Estimates, from a fitted model

compound | ML-estimated highest optical phonon frequency [cm-1]
EuO6: 1300
C6N4S2 [#14]: 2200
HoITe: 170
O3SiTe: 980
Na2O8SrW2: 920
C6Hg2LiMnN6: 2300
AgS2Sc [#140]: 340
HgIr9PtYb3: 240
KCuOs2: 310
Na2ZrW3O12: 930
AgNbOF4: 940
Sc0.11Al0.89N [P63mc]: 820
AlClKN: 790
IrMgO6Zn3: 690
Cr0.7Re0.3O2: 810
Co2Ge3S3: 410
BaTi0.01Sn0.99Ge3O9: 920
CdO5V2: 940
NiO21Sr5TeTi6: 840
Co0.8Hg0.2C2N2: 2400
BeS7Sr2WZn: 650
Co0.7C0.3In2O4: 920
KLuO2: 500
Ti0.81Hf0.19N: 630